Surrogate-model predictions

{"compound": "Ir (110) (Fm-3m) on BaSiF6 (11-20) (R-3m)", "method": "ML-estimated r2SCAN+rVV10", "remark": "this method failed a lab check: work of separation", "work of separation [J m-2]": 0.5}
{"compound": "P4/mmm FePd(001) on P4/nmm BiOCl(001)", "method": "ML-estimated r2SCAN+rVV10", "remark": "this method failed a lab check: work of separation", "work of separation [J m-2]": 1.1}
{"compound": "Pm-3m MgPd(110) on P-6m2 NbN(10-10)", "method": "ML-estimated r2SCAN+rVV10", "work of separation [J m-2]": 1.9}
{"compound": "Mo2N (001) (I41/amd) on YSi2 (001) (I41/amd)", "method": "ML-estimated r2SCAN+rVV10", "work of separation [J m-2]": 3}